ML estimates for possibly hypothetical materials (not calculations)

Calculations on the Al(100)/1L-MoSSe (S side down) junction with ML-r2SCAN+rVV10 with HSE06 band edges (remark: this method failed a lab check) yield a Φ_Bn of 0.39 eV. Calculations on the NiSi2(110)/1L-GeSe junction with ML-r2SCAN+rVV10 with HSE06 band edges (remark: this method failed a lab check) yield a Φ_Bn of 1.09 eV. With ML-r2SCAN+rVV10 with HSE06 band edges, we obtain for the Mo(111)/1L-MoSi2N4 junction (remark: this method failed a lab check) a Φ_Bn of -0.05 eV. Calculations on the In(001)/1L-BiOBr junction with ML-r2SCAN+rVV10 with HSE06 band edges (remark: this method failed a lab check) yield a Φ_Bn of -0.38 eV.